Surrogate-model predictions for real and hypothetical materials (not calculations).

Calculations on B_Si in Si₃N₄ (P6₃/m) with ML-HSE06 (remark: further charges may be stable) yield an acceptor ionization energy (0/-1) of 0.70 eV. With ML-HSE06, we obtain for V_F in β-ZrBaF₆ (remark: further charges may be stable) an acceptor ionization energy (0/-1) of 8.34 eV. With ML-HSE06, we obtain for B_Mg in Zr₂MgCd₂O₇ (P4̄2₁m) (remark: further charges may be stable) an acceptor ionization energy (0/-1) of 4.00 eV. Calculations on O_As in SrBa₂As₄ (Fdd2) with ML-DD-RSH-CAM (remark: further charges may be stable) yield an acceptor ionization energy (0/-1) of 0.70 eV. Calculations on V_Li in Al₃LiAs₂Te₂ (P4̄m2) with ML-r²SCAN+rVV10 with HSE06 band edges (remark: further charges may be stable) yield an acceptor ionization energy (0/-1) of 0.29 eV. With ML-HSE06, we obtain for N_P in Na₃BP₂ (P2₁/c) (remark: further charges may be stable) an acceptor ionization energy (0/-1) of 2.68 eV. With ML-r²SCAN with HSE06 band edges, we obtain for Al on Sn's site in Zn2SnSiP4 (I-4) (remark: further charges may be stable) an acceptor ionization energy (0/-1) of 0.02 eV. With ML-r²SCAN+rVV10 with HSE06 band edges, we obtain for Pm_In in AlInTe₃ (Cc) (remark: further charges may be stable; 4f levels left out) an acceptor ionization energy (0/-1) of 1.50 eV. With ML-HSE06, we obtain for Cu vacancy in Cu2MnGeSe4 (I-4) (remark: further charges may be stable) an acceptor ionization energy (0/-1) of 0.06 eV. Calculations on Oᵢ in AlSiO₂N (Cc) with ML-HSE06 (remark: further charges may be stable) yield an acceptor ionization energy (0/-1) of 2.83 eV. With ML-HSE06, we obtain for Ga on N's site in GaN (F-43m) (remark: further charges may be stable) an acceptor ionization energy (0/-1) of 2.66 eV. Calculations on In_Pd in Mg₂CoTe₂Pd₂ (P2₁3) with ML-DD-RSH-CAM (remark: further charges may be stable) yield an acceptor ionization energy (0/-1) of 0.69 eV.